Estimates from a network trained on simulations for possibly hypothetical materials (not calculations).

With ML-r2SCAN+rVV10, we obtain for bilayer TaSe3 (remark: this method failed a lab check) a work of separation of 0.381 J/m².

With ML-r2SCAN+rVV10, we obtain for bilayer HfSiTe (remark: this method failed a lab check) a work of separation of 0.442 J/m².

Calculations on the Hf₂PSe₂ homobilayer with ML-r2SCAN+rVV10 (remark: this method failed a lab check) yield a work of separation of 0.340 J/m².

With ML-r2SCAN+rVV10, we obtain for the Cu₂Te₄S₃Cl₂ homobilayer (remark: this method failed a lab check) a work of separation of 0.335 J/m².

With ML-r2SCAN+rVV10, we obtain for the Pd₂TlSe₃ homobilayer (remark: this method failed a lab check) a work of separation of 0.526 J/m².

With ML-r2SCAN+rVV10, we obtain for bilayer MnBi2Te4 (remark: this method failed a lab check) a work of separation of 0.301 J/m².

Calculations on the TaAu₂Te₂ homobilayer with ML-r2SCAN+rVV10 (remark: this method failed a lab check) yield a work of separation of 0.374 J/m².

Calculations on bilayer As₂S₃ (space group 2) with ML-r2SCAN+rVV10 (remark: this method failed a lab check) yield a work of separation of 0.261 J/m².

Calculations on the TaTe₄I homobilayer with ML-r2SCAN+rVV10 (remark: this method failed a lab check) yield a work of separation of 0.289 J/m².

With ML-r2SCAN+rVV10, we obtain for the MgGa₂Se₆ homobilayer (remark: this method failed a lab check) a work of separation of 0.274 J/m².

Calculations on the InBrO₃ homobilayer with ML-r2SCAN+rVV10 (remark: this method failed a lab check) yield a work of separation of 0.432 J/m².

With ML-r2SCAN+rVV10, we obtain for the VOF₃ homobilayer (remark: this method failed a lab check) a work of separation of 0.230 J/m².